Estimates, from a fitted model

Columns: ML-estimated Poisson ratio; ML-estimated indentation hardness [GPa]; ML-estimated Debye temperature [K]
Cu2Al0.1Ge0.9Se3 0.28 2.6 240
ZnSb2Pt2W 0.33 5.4 250
orthorhombic CsLaCl4 (Pnma, no. 62) 0.32 0.79 180
Sm0.75Sr0.25MnO3 0.28 12 480
CeK2In 0.28 0.62 140
Ni2GaS2 0.32 3.6 310
Na2HfCl2O8 0.27 1.9 310
tetragonal SrGd2Sc2O7 (I4/mmm, no. 139) 0.27 8 480
Hf0.25Zr0.75N0.91 0.25 19 510
Sb3Cu4 0.31 3.4 260
Br5ClPb2Rb2 0.31 0.34 120
FeAlAg2 0.35 2.4 270
Si2P2O 0.21 7.7 450
Ti3Cu2 0.31 3.3 390
SrInPt 0.32 3.7 200
SeO 0.28 1.6 190
Sr0.2Na0.8 0.33 0.19 150
Ti4InN3 0.23 2.9 610
Y0.01Mg2.99Bi1.8Sb0.2 0.34 0.60 180
Cs2Ba3H12S4O22 0.33 1.2 250
Co1.83Pd3.17Zn8 0.32 4.6 330
La2Ga12Ge 0.27 3.9 290
Hf2Zr3C2N3 0.21 21 550
Be3CdS4 0.28 4.4 450
LaNi2PN 0.26 7.4 400
DySbO4 0.30 7.0 420
LaFe4P9Si3 0.20 11 620
ScPt6V2 0.30 4.6 320
EuTe3 0.25 1.2 160
Mn2OB2 0.23 14 680
GdCu6Si2B4Mo 0.27 10 440
VGe2 0.18 7.1 490